# Properties predicted by machine learning for real and hypothetical materials (not first-principles results)

ML-RPBE run on Cu₁₃Be₁₁Ni₂ [Cmmm, #65], (010)-oriented surface finished: adsorption energy of C by RPBE = 3.58 eV
ML-RPBE run on GeTa₂O₆ [C2/c, #15], (001)-oriented surface finished: adsorption energy of N by RPBE = 2.01 eV
an ML model of the study of adsorption in HSE06 (starting from r²SCAN's structures) run on TaFe₃Ir₄Sb₄ [P-43m, #215], (100)-oriented surface finished: adsorption energy of F by HSE06 = -1.03 eV
an ML model of the study of adsorption in HSE06+D4 (starting from r²SCAN+rVV10's structures) run on BeSnAs2 [I-42d], (001) surface finished: adsorption energy of H2O by HSE06+D4 = -0.92 eV
an ML model of the study of adsorption in HSE06+D4 (starting from r²SCAN's structures) run on Cu₆AsP [Cmcm, #63], (010)-oriented surface finished: adsorption energy of H by HSE06+D4 = -0.07 eV
ML-RPBE run on Ni2BiS4 [Imma], (010) surface finished: adsorption energy of C by RPBE = 3.66 eV
ML-RPBE run on K11Zr24N36 [P-31m], (10-11) surface finished: adsorption energy of OH by RPBE = -0.84 eV
ML-RPBE run on Ti₂TlC [P6₃/mmc, #194], (0001)-oriented surface finished: adsorption energy of H by RPBE = -1.29 eV
ML-RPBE run on SnSe [Fm-3m, #225], (100)-oriented surface finished: adsorption energy of O by RPBE = 1.55 eV
ML-RPBE run on Zr₅Ge₃Si [P6₃/mcm, #193], (10-10)-oriented surface finished: adsorption energy of N by RPBE = -1.47 eV
an ML model of the study of adsorption in HSE06 (starting from r²SCAN's structures) run on Sc8PTe7 [P-4m2], (100) surface finished: adsorption energy of CO by HSE06 = -1.46 eV
ML-RPBE run on Cu₂CdZrSe₂S₂ [C2, #5], (42-3)-oriented surface finished: adsorption energy of H by RPBE = 0.76 eV
an ML model of the study of adsorption in HSE06+D4 (starting from r²SCAN's structures) run on LuTiAg₂ [Amm2, #38], (001)-oriented surface finished: adsorption energy of H by HSE06+D4 = -0.91 eV
ML-RPBE run on Ba₂Pd₂Ge [P4/mbm, #127], (100)-oriented surface finished: adsorption energy of CH3 by RPBE = 0.78 eV
ML-RPBE run on La2Pt3GaSi4 [Ibam], (101) surface finished: adsorption energy of H by RPBE = -0.25 eV
ML-r2SCAN run on SrSc₂Ge₂ [P-3m1, #164], (10-11)-oriented surface finished: adsorption energy of F by r2SCAN = -2.43 eV